Estimates for ideal, clean interfaces

surrogate r2SCAN+rVV10 predicts that P4/mbm V₃B₂(100) deposited on P4/nmm AgLaOS(001) (remark: this method failed a lab check: work of separation) has a work of separation of 3.08 J/m2.
surrogate r2SCAN+rVV10 predicts that P63/mmc Mg(0001) on P-62m CaAgP(10-10) (remark: this method failed a lab check: work of separation) has a work of separation of 1.68 J/m2.
surrogate r2SCAN+rVV10 predicts that Fm3̄m NdTe(100) deposited on Fm3̄m NiSi₂(111) has a work of separation of 1.56 J/m2.
surrogate r2SCAN+rVV10 gives Pt3Sn(111) on Ti-ended PbTiO3(100) (tetragonal perovskite structure) (remark: this method failed a lab check: a work of adhesion's change between two substrates) a work of separation of 1.1 J/m2.
surrogate r2SCAN+rVV10 predicts that Cmcm YGe₃(010) deposited on Fm3̄m Au(111) has a work of separation of 2.68 J/m2.
surrogate r2SCAN+rVV10 predicts that Cmcm CrB(010) deposited on C2/c CaGa₄O₇(100) (remark: this method failed a lab check: work of separation) has a work of separation of 2.61 J/m2.
surrogate r2SCAN+rVV10 predicts that P4̄2₁m BaTe₃(001) deposited on Pm3̄m SrTiO₃(100) has a work of separation of 0.4 J/m2.
surrogate r2SCAN+rVV10 gives Fm3̄m Pb(111) deposited on P4₂/mnm RuO₂(101) a work of separation of 1.17 J/m2.
surrogate r2SCAN+rVV10 predicts that Pm3̄m YB₆(110) deposited on P6₂22 TaGe₂(101̄0) has a work of separation of 3.01 J/m2.
surrogate r2SCAN+rVV10 gives P6₃/mmc WB₂(0001) deposited on Fm3̄m K₂Se(111) (remark: this method failed a lab check: work of separation) a work of separation of 0.48 J/m2.
surrogate r2SCAN+rVV10 gives R-3m KLaS2(0001) on P-421m BaSe3(001) a work of separation of 0.28 J/m2.
surrogate r2SCAN+rVV10 gives Fm3̄m Co(100) deposited on C2/c Al₂Ge₂O₇(110) (remark: this method failed a lab check: work of separation) a work of separation of 1.2 J/m2.
surrogate r2SCAN+rVV10 gives Pnma HfSi(001) deposited on I4/mmm Bi₂O₂Se(112) (remark: this method failed a lab check: work of separation) a work of separation of 1.92 J/m2.
surrogate r2SCAN+rVV10 predicts that F4̄3m InP(100) deposited on Pm3̄m CsCl(110) has a work of separation of 0.5 J/m2.
surrogate r2SCAN+rVV10 gives an Y(0001)/KBr(001) stack (remark: this method failed a lab check: a work of adhesion's change between two substrates) a work of separation of 0.44 J/m2.
surrogate r2SCAN+rVV10 gives a Sn(100)/Y₂Si₂O₇(111) stack (remark: this method failed a lab check: a work of adhesion's change between two substrates) a work of separation of 0.54 J/m2.
surrogate r2SCAN+rVV10 predicts that P-6m2 NbN(10-11) on R-3m RbDyO2(10-11) (remark: this method failed a lab check: work of separation) has a work of separation of 1.54 J/m2.
surrogate r2SCAN+rVV10 predicts that I4/m Ba2CaWO6(110) on P4/nmm SmSF(001) has a work of separation of 0.88 J/m2.
surrogate r2SCAN+rVV10 gives P2₁ Te₂O₅(100) deposited on I4/mmm Th₂N₂Te(101) a work of separation of 1.95 J/m2.
surrogate r2SCAN+rVV10 gives Pm3̄m Ni₃Ge(100) deposited on Pnma HfSi(110) a work of separation of 4.55 J/m2.
surrogate r2SCAN+rVV10 predicts that F4̄3m BP(110) deposited on Fm3̄m CeO₂(110) has a work of separation of 1.08 J/m2.
surrogate r2SCAN+rVV10 predicts that F4̄3m InAs(110) deposited on P3̄m1 MgAl₂C₂(0001) has a work of separation of 0.76 J/m2.
surrogate r2SCAN+rVV10 predicts that F4̄3m SiC(110) deposited on Fddd Sc₂S₃(001) has a work of separation of 1.12 J/m2.
surrogate r2SCAN+rVV10 gives Pnma ZrGe(010) deposited on P4/nmm InBi(102) a work of separation of 1.31 J/m2.
surrogate r2SCAN+rVV10 gives Fm3̄m DyH₂(111) deposited on R3̄m Bi₃Se₄(0001) a work of separation of 1.27 J/m2.
surrogate r2SCAN+rVV10 gives Pm3̄m TbHg(110) deposited on P6/mmm LaGa₂(0001) a work of separation of 2.09 J/m2.
surrogate r2SCAN+rVV10 gives I4/mmm CaO₂(001) deposited on Pm3̄m RbGeI₃(110) a work of separation of 0.19 J/m2.
surrogate r2SCAN+rVV10 predicts that Fm3̄m ZrC(100) deposited on P4̄3m Cu₃TaTe₄(100) (remark: this method failed a lab check: work of separation) has a work of separation of 0.93 J/m2.
surrogate r2SCAN+rVV10 gives P4/mmm MnIr(110) deposited on P6₃/mmc Be(0001) a work of separation of 4.27 J/m2.
surrogate r2SCAN+rVV10 gives Fm3̄m Ni(100) deposited on P4₂/mnm ZnF₂(101) (remark: this method failed a lab check: work of separation) a work of separation of 1.01 J/m2.
surrogate r2SCAN+rVV10 gives P6̄m2 TaN(101̄0) deposited on Fd3̄m LaRh₂(100) a work of separation of 2.59 J/m2.
surrogate r2SCAN+rVV10 predicts that P6₃/mmc Ru(0001) deposited on Cmm2 V₂MoO₈(010) (remark: this method failed a lab check: work of separation) has a work of separation of 2.34 J/m2.